Estimated by a model fitted to DFT

a cubic Th3P4(110)/orthorhombic FeSe2(010) junction was studied in surrogate r2SCAN+rVV10, where its ideal work of separation equals 1.27 J/m^2.